IrGa on InAs(110) was studied in ML-r2SCAN meta-GGA, where its interfacial energy γ equals 0.74 J m⁻².
Au on InGaAs2(001) was studied in ML-r2SCAN meta-GGA, where its interfacial energy γ equals 0.50 J m⁻².
Within ML-r2SCAN meta-GGA, the Ta2Ni–Cd2SeTe(001) interface is found to have an interfacial energy γ of 0.70 J m⁻².
Within ML-r2SCAN meta-GGA, the Er–AlGaN2(10-10) interface is found to have an interfacial energy γ of -2.57 J m⁻².
the Mo3Si–α-Ga2O3(0001) interface was studied in ML-r2SCAN meta-GGA, where its interfacial energy γ equals 0.66 J m⁻².
NiSi2 on H-terminated diamond(110) was studied in ML-r2SCAN meta-GGA, where its interfacial energy γ equals 0.33 J m⁻².
the HfPd3–InAs(100) interface was studied in ML-r2SCAN meta-GGA, where its interfacial energy γ equals 1.09 J m⁻².
Within ML-r2SCAN meta-GGA, the PtCoO2–Ge(110) interface is found to have an interfacial energy γ of -1.64 J m⁻².
the RuAl–AlAs(001) interface was studied in ML-r2SCAN meta-GGA, where its interfacial energy γ equals 1.16 J m⁻².
Within ML-r2SCAN meta-GGA, Au on GaN(10-10) is found to have an interfacial energy γ of 1.50 J m⁻².
the TiSi2–InAlP2(110) interface was studied in ML-r2SCAN meta-GGA, where its interfacial energy γ equals 1.10 J m⁻².
the NbNi3–Ga2AsSb(110) interface was studied in ML-r2SCAN meta-GGA, where its interfacial energy γ equals 0.74 J m⁻².
the Hf2Ga–AlN(0001) interface was studied in ML-r2SCAN meta-GGA, where its interfacial energy γ equals 1.46 J m⁻².
the La5Si3–Ga2AsSb(001) interface was studied in ML-r2SCAN meta-GGA, where its interfacial energy γ equals -1.41 J m⁻².
the TaRh3–InGaP2(001) interface was studied in ML-r2SCAN meta-GGA, where its interfacial energy γ equals 0.14 J m⁻².
ZrBi on ZnSe(001) was studied in ML-r2SCAN meta-GGA, where its interfacial energy γ equals -0.03 J m⁻².
Within ML-r2SCAN meta-GGA, the NbPd3–Si(110) interface, with segregated Ge is found to have an interfacial energy γ of 0.07 J m⁻².
the HfC–SiGe(110) interface was studied in ML-r2SCAN meta-GGA, where its interfacial energy γ equals 1.06 J m⁻².
Mg3La on BP(001) was studied in ML-r2SCAN meta-GGA, where its interfacial energy γ equals -0.04 J m⁻².
Within ML-r2SCAN meta-GGA, the YSn3–InP(100) interface is found to have an interfacial energy γ of -0.06 J m⁻².
the NbRh3–ZnO(0001) interface was studied in ML-r2SCAN meta-GGA, where its interfacial energy γ equals 1.23 J m⁻².
the ScNi2–Si(110) interface was studied in ML-r2SCAN meta-GGA, where its interfacial energy γ equals -0.30 J m⁻².
Within ML-r2SCAN meta-GGA, the HfNi2Si2–H-terminated diamond(111) interface is found to have an interfacial energy γ of 0.90 J m⁻².
Within ML-r2SCAN meta-GGA, PdCu on CdS(10-10) is found to have an interfacial energy γ of 0.75 J m⁻².